Estimated by a model fitted to DFT

film of NaHoS₂(0001) (R3̄m) on SrMoO₄(101) (I4₁/a) | estimated r²SCAN+rVV10 | work of separation 0.8 J/m²